Surrogate-model predictions

When the As_O–Ge_Zr center in monoclinic O2Zr [P2_1/c] is calculated with estimated HSE06 (remark: shallow levels aren't counted), the (7+/5+) level relative to the valence band maximum is 0.64 eV.